Estimates, from a fitted model

Each compound, then its ML-estimated Debye θ [K]
Pd6Pb: 236
Ca0.95Sr0.05F2: 496
CeTc2Si2: 355
Ni2SiS4: 388
BaCo2Ga9: 313
Ta2V2.9Si1.1: 398
Ba2In5Sb5: 182
Zr4MnBi2: 238
Ni0.8Ir0.2: 395
Cu2FePO6: 428
Ta3AlN6: 475
Gd2Ni8O9: 432
Nd0.0769Co0.4077Ge0.3608Si0.1546: 441
Ce2Mn3Si5: 416
Ge0.1Hf0.9N0.97O0.01: 437
Cu2Mn3O [P4332]: 365
KYb0.25Gd0.75Se2: 210
LuInZn4: 269
LuIr3: 229
Ru0.25Fe0.75P2: 710
ZnMoP: 417
Ti3SiSn2: 409
Ce3Cu3Ag2S8: 248
Sm0.9Ce0.1: 153
CeSbO: 255
Ba0.92Ni4Bi7.24Sn4.76 [Im-3]: 193
Pr(Sr3Ga)4: 166
ErWC4: 459
KBa2Si: 135
CaPd2Sb0.2As1.8: 265
Ta0.99Hf0.01: 253
TiRe2: 328